At the ML-r2SCAN+rVV10 level, monolayer GaTe on ZrC(100) shows a unrelaxed work of separation of 0.44 J/m². According to ML-r2SCAN+rVV10, ZrSe₂ monolayer/Ta(110) has a unrelaxed work of separation of 2.31 J/m². At the ML-r2SCAN+rVV10 level, PdSe₂ monolayer/TiN(110) shows a unrelaxed work of separation of 2.72 J/m². According to ML-r2SCAN+rVV10, TiS₃ monolayer/Cu(111) has a unrelaxed work of separation of 1.35 J/m². At the ML-r2SCAN+rVV10 level, MoSi₂N₄ monolayer/Cd(101̄0) shows a unrelaxed work of separation of 0.32 J/m². At the ML-r2SCAN+rVV10 level, monolayer MoS2 on Cu3Au(111) shows a unrelaxed work of separation of 0.84 J/m². At the ML-r2SCAN+rVV10 level, monolayer Bi2Se3 on CoSi2(111) shows a unrelaxed work of separation of 0.40 J/m². According to ML-r2SCAN+rVV10, monolayer WSSe (S side down) on HfSiS has a unrelaxed work of separation of 0.29 J/m². At the ML-r2SCAN+rVV10 level, MoSe₂ monolayer/Ni(100) shows a unrelaxed work of separation of 1.44 J/m². According to ML-r2SCAN+rVV10, MoTe₂ monolayer/Mo(110) has a unrelaxed work of separation of 1.59 J/m². According to ML-r2SCAN+rVV10, monolayer SnSe on Pt(111) has a unrelaxed work of separation of 1.91 J/m². According to ML-r2SCAN+rVV10, GaTe monolayer/Ni(100) has a unrelaxed work of separation of 1.36 J/m². According to ML-r2SCAN+rVV10, Bi₂Te₃ monolayer/In(001) has a unrelaxed work of separation of 0.42 J/m². At the ML-r2SCAN+rVV10 level, WS₂ monolayer/WSi₂(110) shows a unrelaxed work of separation of 0.69 J/m². According to ML-r2SCAN+rVV10, GeS monolayer/ZrSiS has a unrelaxed work of separation of 0.32 J/m². According to ML-r2SCAN+rVV10, ZrS₃ monolayer/TaSe₂ has a unrelaxed work of separation of 0.28 J/m². At the ML-r2SCAN+rVV10 level, monolayer α-In2Se3 (octahedral In down) on Pb(111) shows a unrelaxed work of separation of 0.52 J/m². At the ML-r2SCAN+rVV10 level, InSe monolayer/Td-MoTe₂ shows a unrelaxed work of separation of 0.23 J/m². At the ML-r2SCAN+rVV10 level, α-In₂Se₃ monolayer (tetrahedral In down)/TiC(100) shows a unrelaxed work of separation of 0.34 J/m². At the ML-r2SCAN+rVV10 level, phosphorene monolayer/Ti(0001) shows a unrelaxed work of separation of 5.78 J/m². At the ML-r2SCAN+rVV10 level, HfS₂ monolayer/RuAl(110) shows a unrelaxed work of separation of 1.61 J/m². According to ML-r2SCAN+rVV10, HfSe₂ monolayer/HfSiS has a unrelaxed work of separation of 0.27 J/m². At the ML-r2SCAN+rVV10 level, WSi₂N₄ monolayer/Ni(111) shows a unrelaxed work of separation of 0.51 J/m². At the ML-r2SCAN+rVV10 level, monolayer InSe on RhTe2 shows a unrelaxed work of separation of 0.29 J/m².